Surrogate-model predictions

Compound & Symmetry & System & Functional & Result \\
\hline
Hf0.5Zr0.5O2 in hafnia's polar orthorhombic form, with Hf and Zr in alternate (001) planes & - & nearest-neighbor pair of a manganese interstitial and a Si_Hf substitution & surrogate HSE06 & energy released by the reaction Si_Hf(0) + Mn_i(+1) → Si_Hf–Mn_i(+1) 1.44 eV \\
wurtzite GaN & - & Si_Ga-Co_i pair & estimated HSE06 & binding energy (positive if they attract) (Si_Ga(+1) + Co_i(+1) → Si_Ga–Co_i(+2)) -0.51 eV \\
θ-Al2O3 & - & first-neighbour pair formed by Mo occupying one Al site and one Co atom in an interstitial position & ML-estimated HSE06 & reaction energy gain for Mo_Al(+1) + Co_i(+1) → Mo_Al–Co_i(+2) -0.36 eV \\
α-quartz SiO$_2$ & - & Hf on the Si site complexed with a vanadium interstitial defect & ML-HSE06 & association energy (isolated defects minus complex) for Fermi energy at the conduction band edge 1.02 eV \\
zinc-blende GaAs & F-43m & Si on Ga's site next to Ta on Ga's site & surrogate HSE06 & energy lowering upon pairing, Si_Ga(+1) + Ta_Ga(+1) → Si_Ga–Ta_Ga(+2) -0.24 eV \\
4H-SiC & - & substitutional Si on the C site as a nearest neighbour of a single Mg atom replacing Si & surrogate HSE06 & binding energy with pair and constituents neutral 1.42 eV \\
rutile SnO2 & P42/mnm & first-neighbour pair formed by F substituting for O and substitutional Mg on the Sn site & ML-predicted HSE06 & neutral-state association energy 3.07 eV \\
hexagonal La2O3 & P-3m1 & first-neighbour pair formed by the Mo-on-La substitution and the O monovacancy & ML-HSE06 & binding energy (positive if they attract) (Mo_La(-3) + v_O(-2) → Mo_La–v_O(-5)) 0.84 eV \\